Predictions of a model fitted to DFT for materials that may not exist (not simulated directly).

Calculations on the AlAsP (P content 43.75%)–AlP heterointerface, (001) orientation, at the in-plane lattice constant of GaAs with ML-HSE06 + SOC (remark: this method failed a lab check) yield an electron barrier from the first layer into the second of -0.23 eV. Calculations on the InGaAs (In content 6.25%)–GaPSb (Sb content 31.25%) heterointerface, (001) orientation, at the in-plane lattice constant of GaAs with ML-HSE06 + SOC (remark: this method failed a lab check) yield an electron barrier from the first layer into the second of 0.41 eV. Calculations on the In₀.₇₅Al₀.₁₈₇₅Ga₀.₀₆₂₅As₀.₇₅Sb₀.₂₅–InAsP (P content 25%) heterointerface, (001) orientation, at the in-plane lattice constant of Al₀.₅₆₂₅Ga₀.₄₃₇₅Sb with ML-HSE06 + SOC (remark: this method failed a lab check) yield an electron barrier from the first layer into the second of -0.18 eV. Calculations on the InAlAs (In content 56.25%)–Ge heterointerface, (001) orientation, at the in-plane lattice constant of Zn₀.₁₂₅Cd₀.₈₇₅Se with ML-HSE06 + SOC (remark: this method failed a lab check) yield an electron barrier from the first layer into the second of -0.34 eV. Calculations on the In₀.₈₇₅Al₀.₁₂₅As₀.₈₁₂₅Sb₀.₁₈₇₅–InSb heterointerface, (001) orientation, at the in-plane lattice constant of InSb with ML-HSE06 + SOC (remark: this method failed a lab check) yield an electron barrier from the first layer into the second of 0.57 eV. With ML-HSE06 + SOC, we obtain for the MgSTe (Te content 56.25%)–In₀.₄₃₇₅Al₀.₅₆₂₅As₀.₇₅Sb₀.₂₅ heterointerface, (110) orientation, at the in-plane lattice constant of AlSb (remark: this method failed a lab check) an electron barrier from the first layer into the second of -0.83 eV. With ML-HSE06 + SOC, we obtain for Al0.8125Ga0.1875Sb/In0.5625Al0.4375As0.5625Sb0.4375 on GaSb(001) (remark: this method failed a lab check) an electron barrier from the first layer into the second of -0.65 eV. With ML-HSE06 + SOC, we obtain for the MgTe–InAlSb (In content 68.75%) heterointerface, (110) orientation, at the in-plane lattice constant of InAs (remark: this method failed a lab check) an electron barrier from the first layer into the second of -0.63 eV. With ML-HSE06 + SOC, we obtain for Hg0.375Zn0.625Te/Hg0.5Mg0.5S0.25Te0.75 on CdTe(110) (remark: this method failed a lab check) an electron barrier from the first layer into the second of -0.10 eV. Calculations on the CdMgTe (Cd content 12.5%)–AlGaSb (Al content 93.75%) heterointerface, (001) orientation, at the in-plane lattice constant of MgTe with ML-HSE06 + SOC (remark: this method failed a lab check) yield an electron barrier from the first layer into the second of -0.37 eV. Calculations on the GaAs₀.₃₁₂₅P₀.₅Sb₀.₁₈₇₅–Al₀.₂₅Ga₀.₇₅As₀.₈₁₂₅Sb₀.₁₈₇₅ heterointerface, (001) orientation, at the in-plane lattice constant of ZnSe with ML-HSE06 + SOC (remark: this method failed a lab check) yield an electron barrier from the first layer into the second of -0.06 eV. With ML-HSE06 + SOC, we obtain for the InGaP (In content 87.5%)–InAlSb (In content 18.75%) heterointerface, (110) orientation, at the in-plane lattice constant of InP (remark: this method failed a lab check) an electron barrier from the first layer into the second of 0.46 eV. With ML-HSE06 + SOC, we obtain for the InAsP (P content 93.75%)–Hg₀.₄₃₇₅Zn₀.₅Mg₀.₀₆₂₅Se heterointerface, (001) orientation, at the in-plane lattice constant of In₀.₅Ga₀.₅As (remark: this method failed a lab check) an electron barrier from the first layer into the second of -0.46 eV. Calculations on the GaPSb (Sb content 75%)–InGaSb (In content 6.25%) heterointerface, (001) orientation, at the in-plane lattice constant of GaP with ML-HSE06 + SOC (remark: this method failed a lab check) yield an electron barrier from the first layer into the second of -0.07 eV. With ML-HSE06 + SOC, we obtain for the Ge–InP heterointerface, (001) orientation, at the in-plane lattice constant of ZnSe₀.₃₇₅Te₀.₆₂₅ (remark: this method failed a lab check) an electron barrier from the first layer into the second of 0.21 eV. With ML-HSE06 + SOC, we obtain for the In₀.₃₇₅Ga₀.₆₂₅As₀.₅P₀.₅–In₀.₅₆₂₅Al₀.₁₂₅Ga₀.₃₁₂₅P heterointerface, (001) orientation, at the in-plane lattice constant of Ge (remark: this method failed a lab check) an electron barrier from the first layer into the second of 0.23 eV. With ML-HSE06 + SOC, we obtain for In0.8125Al0.1875As/Hg0.375Cd0.625S0.25Te0.75 on In0.5625Al0.4375Sb(001) (remark: this method failed a lab check) an electron barrier from the first layer into the second of 0.21 eV. With ML-HSE06 + SOC, we obtain for the InAs–MgSSe (Se content 12.5%) heterointerface, (001) orientation, at the in-plane lattice constant of GaAs (remark: this method failed a lab check) an electron barrier from the first layer into the second of 1.20 eV. Calculations on the InAlP (In content 56.25%)–Ge heterointerface, (001) orientation, at the in-plane lattice constant of GaAs with ML-HSE06 + SOC (remark: this method failed a lab check) yield an electron barrier from the first layer into the second of -0.19 eV. With ML-HSE06 + SOC, we obtain for the In₀.₅Al₀.₄₃₇₅Ga₀.₀₆₂₅As–InAlAs (In content 6.25%) heterointerface, (001) orientation, at the in-plane lattice constant of InP (remark: this method failed a lab check) an electron barrier from the first layer into the second of 0.23 eV. Calculations on the AlGaAs (Al content 6.25%)–In₀.₁₂₅Al₀.₄₃₇₅Ga₀.₄₃₇₅As heterointerface, (001) orientation, at the in-plane lattice constant of In₀.₆₈₇₅Ga₀.₃₁₂₅P with ML-HSE06 + SOC (remark: this method failed a lab check) yield an electron barrier from the first layer into the second of 0.28 eV. Calculations on the SiGe (Ge content 93.75%)–Si₀.₁₅₆₂₅Ge₀.₇₈₁₂₅Sn₀.₀₆₂₅ heterointerface, (001) orientation, at the in-plane lattice constant of Si with ML-HSE06 + SOC (remark: this method failed a lab check) yield an electron barrier from the first layer into the second of -0.09 eV. With ML-HSE06 + SOC, we obtain for Al0.625Ga0.375As0.5Sb0.5/Al0.9375Ga0.0625As on In0.375Al0.625As(001) (remark: this method failed a lab check) an electron barrier from the first layer into the second of -0.39 eV. With ML-HSE06 + SOC, we obtain for the In₀.₁₈₇₅Al₀.₃₁₂₅Ga₀.₅P–Al₀.₄₃₇₅Ga₀.₅₆₂₅As₀.₆₂₅P₀.₃₇₅ heterointerface, (110) orientation, at the in-plane lattice constant of Ge (remark: this method failed a lab check) an electron barrier from the first layer into the second of 0.08 eV. With ML-HSE06 + SOC, we obtain for In0.125Al0.0625Ga0.8125As/In0.625Ga0.375As0.5Sb0.5 on InP(001) (remark: this method failed a lab check) an electron barrier from the first layer into the second of 0.05 eV. Calculations on MgS0.9375Se0.0625/In0.125Al0.1875Ga0.6875As0.8125P0.1875 on InP(001) with ML-HSE06 + SOC (remark: this method failed a lab check) yield an electron barrier from the first layer into the second of -0.69 eV. Calculations on the Al₀.₇₅Ga₀.₂₅As₀.₈₁₂₅Sb₀.₁₈₇₅–Al₀.₇₅Ga₀.₂₅As₀.₆₂₅Sb₀.₃₇₅ heterointerface, (001) orientation, at the in-plane lattice constant of In₀.₇₅Al₀.₂₅As with ML-HSE06 + SOC (remark: this method failed a lab check) yield an electron barrier from the first layer into the second of 0.15 eV. Calculations on the MgSSe (Se content 81.25%)–In₀.₁₈₇₅Ga₀.₈₁₂₅As₀.₀₆₂₅P₀.₁₂₅Sb₀.₈₁₂₅ heterointerface, (001) orientation, at the in-plane lattice constant of In₀.₃₇₅Ga₀.₆₂₅As with ML-HSE06 + SOC (remark: this method failed a lab check) yield an electron barrier from the first layer into the second of -0.31 eV. Calculations on In0.8125Al0.1875As/Al0.9375Ga0.0625As0.9375Sb0.0625 on GaAs(001) with ML-HSE06 + SOC (remark: this method failed a lab check) yield an electron barrier from the first layer into the second of 0.49 eV. With ML-HSE06 + SOC, we obtain for the MgSTe (Te content 12.5%)–GaPSb (Sb content 87.5%) heterointerface, (110) orientation, at the in-plane lattice constant of InP (remark: this method failed a lab check) an electron barrier from the first layer into the second of -0.20 eV. Calculations on the SiGe (Ge content 56.25%)–HgZnSe (Hg content 50%) heterointerface, (001) orientation, at the in-plane lattice constant of GaAs with ML-HSE06 + SOC (remark: this method failed a lab check) yield an electron barrier from the first layer into the second of -0.64 eV. Calculations on the InGaAs (In content 75%)–GeSn (Sn content 12.5%) heterointerface, (001) orientation, at the in-plane lattice constant of Si₀.₅Ge₀.₅ with ML-HSE06 + SOC (remark: this method failed a lab check) yield an electron barrier from the first layer into the second of 0.41 eV.